Machine-learning estimates for materials that may not exist:

Calculations on tetragonal Ba₃SiO₅(112)/cubic AlP(110) with ML-r²SCAN+rVV10 with HSE06 band edges yield a valence offset (film less substrate) of 0.92 eV.
Calculations on amorphous germanium-antimony-tellurium-selenium (36 at.% Ge, 30 at.% Sb, 13 at.% Te and 21 at.% Se) with ML-r²SCAN+rVV10 (remark: a learned potential made the glass) yield a Young's modulus of 32.6 GPa.
With ML-r2SCAN, we obtain for SnMo2Rh2 (P4/mmm) a plasma frequency of 4.91 eV.
Calculations on the V_Po defect in cubic beryllium polonide (F-43m) with ML-HSE06 (remark: further charges may be stable) yield a transition level above valence band (+1/0) of 0.89 eV.